Estimated by a model fitted to DFT

Compound  Symmetry  Case  Theory  Remark  Result
α-GaN  -  O-Cl pair (O_N–Clᵢ)  ML-estimated HSE06  shallow levels aren't counted  donor ionization energy (+1/0) 1.52 eV
fluorite CeO<sub>2</sub>  -  O-site vacancy neighboring Fe on the Ce site  surrogate HSE06  shallow levels aren't counted  transition level ε(+3/+2) measured down from the CBM 2.79 eV
h-BN  P63/mmc  Ti on B's site next to interstitial Mn  ML-HSE06  shallow levels aren't counted  donor ionization energy (+1/0) 2.13 eV
β-Ga₂O₃  C2/m  B-Li pair (B_Ga–Liᵢ)  estimated HSE06  shallow levels aren't counted  transition level ε(+2/+1) measured down from the CBM 3.94 eV
wurtzite AlN  -  As-Be pair (As_N–Be_Al)  surrogate HSE06  shallow levels aren't counted  transition level ε(0/−1) measured down from the CBM 3.31 eV
hexagonal La₂O₃  -  H-N pair (Hᵢ–Nᵢ)  ML-HSE06  shallow levels aren't counted  transition level ε(+3/+2) measured down from the CBM 3.61 eV
InGaZnO₄  P2/m  Mn-Sn pair (Mn_Zn–Sn_Zn), ordered mixed crystal  ML-predicted HSE06  shallow levels aren't counted  transition level ε(+2/+1) measured down from the CBM 0.14 eV
diamond (C)  -  In-Co pair (In_C–Coᵢ)  ML-predicted HSE06  shallow levels aren't counted  donor ionization energy (+1/0) 4.55 eV